Learned estimates of DFT results for real and hypothetical materials (not calculations)

[ML-HSE06] Cs2TaF7 (space group C2/c): estimated band gap = 7.7 eV
[ML-HSE06] K2MgAuAs (space group P63/mmc, #194): estimated band gap = 0.8 eV
[ML-HSE06] Ba2Sr3Lu4Ge3O17 (space group P21/c, #14): estimated band gap = 5.5 eV
[ML-HSE06] Rb3YNb2O8 (space group P-3m1, #164): estimated band gap = 5.9 eV
[ML-HSE06] Ca2VO4 (space group I-42d, #122): estimated band gap = 2.9 eV
[ML-HSE06] Sr3O2Br2 (space group C2/m, #12): estimated band gap = 4.2 eV
[ML-HSE06] Ta2NbCd3P6Se4 (space group P1, #1): estimated band gap = 0.1 eV
[ML-DD-r2SCANH with spin-orbit coupling] CaLaGa3O7 (space group Cmm2, #35): estimated band gap = 6.5 eV
[ML-HSE06] Sr9FeO10 (space group C2/m, #12): estimated band gap = 3.2 eV
[ML-HSE06] KCu7Ga8O16 (space group Cmcm, #63): estimated band gap = 2.4 eV
[ML-HSE06] CaMgHf2N4 (space group R-3m, #166): estimated band gap = 1.9 eV
[ML-HSE06] ZnAl2GeSb4 (space group P2221): estimated band gap = 0.7 eV
[ML-HSE06] Ba4Ca4SiSnP8 (space group P-43n, #218): estimated band gap = 1.7 eV
[ML-HSE06] Ca3SiH2 (space group Cmcm): estimated band gap = 0.7 eV
[ML-HSE06] HoTl5Se2Br4 (space group C2/c, #15) (remark: 4f levels left out): estimated band gap = 2.3 eV
[ML-DD-r2SCANH with spin-orbit coupling] NiCdO2 (space group R-3m, #166): estimated band gap = 2.2 eV
[ML-HSE06] C11H11Fe2NO7S2 (space group P-1, #2): estimated band gap = 3.5 eV
[ML-HSE06] CaY2Zn2O2 (space group Fm-3m, #225): estimated band gap = 0.0 eV
[ML-HSE06] Li3TlSb4O8 (space group C2/c, #15): estimated band gap = 3.2 eV
[ML-HSE06] FeSn15Sb4Te12Se (space group Pmm2, #25): estimated band gap = 0.0 eV
[ML-HSE06] MnZrSnO6 (space group P42nm): estimated band gap = 2.8 eV
[ML-HSE06] CsKSrCaAs2 (space group P21, #4): estimated band gap = 1.9 eV
[ML-HSE06] Si3ZrSe8 (space group R3m, #160): estimated band gap = 0.8 eV
[ML-GW (G₀W₀@r2SCAN)] SrPuO3 (space group P4mm, #99): estimated band gap = 2.4 eV
[ML-HSE06] La4ZrN4 (space group R-3m): estimated band gap = 0.0 eV
[ML-HSE06] Cs2Li4O3 (space group I4/mmm, #139): estimated band gap = 3.8 eV
[ML-HSE06] FeSi15H14 (space group P3): estimated band gap = 2.1 eV
[ML-HSE06] Mn2Ir3O8 (space group P4332): estimated band gap = 1.5 eV
[ML-GW (G₀W₀@r2SCAN)] CdN2 (space group Pna21, #33): estimated band gap = 3.2 eV
[ML-HSE06] ZnSi2O5 (space group P6/mmm): estimated band gap = 5.3 eV
[ML-HSE06] Cs2Li2P2S6 (space group C2/m, #12): estimated band gap = 3.7 eV
[ML-HSEsol] SrCa8As6 (space group R-3, #148): estimated band gap = 1.9 eV